Machine-learning estimates, not calculations

{"formula": "hexagonal GaN(10-10) on a cubic CsHgF₃(100) substrate", "xc": "ML-estimated r²SCAN+rVV10", "interfacial work of separation [J/m2]": 2}
{"formula": "P42/mnm RuO2(110) on P21/c Ba2Bi2O5(100)", "xc": "ML-estimated r²SCAN+rVV10", "remark": "this method failed a lab check: work of separation", "interfacial work of separation [J/m2]": 1.3}
{"formula": "orthorhombic FeB(210) on a rhombohedral NaInS₂(10-14) substrate", "xc": "ML-estimated r²SCAN+rVV10", "remark": "this method failed a lab check: work of separation", "interfacial work of separation [J/m2]": 0.9}
{"formula": "Pm-3m PrHg(111) on Fd-3m Ge(100)", "xc": "ML-estimated r²SCAN+rVV10", "remark": "this method failed a lab check: work of separation", "interfacial work of separation [J/m2]": 2.3}